compound	symmetry	method	result
monoclinic Gd(OH)2Br	P21/m, #11	ML-r²SCAN+rVV10	hole mass 1.44 m0
monoclinic C6H5Cu2N5	P21/c, #14	ML-r²SCAN+rVV10	hole mass 5.6 m0
MgTeS3	Pna21	ML-r²SCAN+rVV10	hole mass 0.96 m0
tetragonal Ca2SiB2O7	P-421m, #113	ML-r2SCAN	hole mass 6.4 m0
OF2	Aea2	ML-r2SCAN	hole mass 5.9 m0
triclinic C12H14Cl4N4O2Re	P-1, #2	ML-r²SCAN+rVV10	hole mass 19.2 m0
trigonal Bi2Sn2S5	P-3m1, #164	ML-r²SCAN+rVV10, averaged at 300 K	direction-averaged hole mass 0.48 m0
triclinic MgRu4VO12	P1, #1	ML-r²SCAN+U	hole mass 4.7 m0
orthorhombic CoOF (cobalt oxyfluoride)	Pmmn, #59	ML-r²SCAN+U+rVV10	hole mass 1.76 m0
monoclinic NbW3O8	Cm, #8	ML-r²SCAN+U	hole mass 3.8 m0
orthorhombic MoO(As2O7)	Pnma, #62	ML-r2SCAN	hole mass 6.1 m0
tetragonal Mg5Mo2O8	I4/mmm, #139	ML-r²SCAN+U+rVV10	hole mass 2.79 m0
orthorhombic UMo2H6C4O11	Cmc21, #36	ML-r²SCAN+rVV10	hole mass 8.8 m0
monoclinic Cu2CdTe3O8Cl2	P2/c, #13	ML-r²SCAN+U	hole mass 7.8 m0
trigonal NaLaHgF6	P3, #143	ML-r2SCAN	hole mass 7.1 m0
orthorhombic Gd4O4Se3	Amm2, #38	ML-r2SCAN	hole mass 0.63 m0
monoclinic C7H6Cl2P2S	P2, #3	ML-r²SCAN+rVV10	hole mass 5.8 m0
rhombohedral Cs4La3YSe8	R-3m, #166	ML-r2SCAN	hole mass 1.05 m0
monoclinic LaCu3Te3	P21/m, #11	ML-r2SCAN	hole mass 0.41 m0
orthorhombic MnGe2S4	Pnma, #62	ML-r2SCAN	hole mass 1.47 m0
rhombohedral LaNiF6	R-3, #148	ML-r2SCAN	hole mass 6.7 m0
tetragonal ordered Cs0.8Na0.2Cl	I4/m, #87	ML-r²SCAN+rVV10	hole mass 4.7 m0
Si16As15N	Pm	ML-r²SCAN, averaged at 300 K, over all directions	direction-averaged hole mass 0.54 m0
rhombohedral CuMg2IrO6	R3, #146	ML-r2SCAN	hole mass 2.67 m0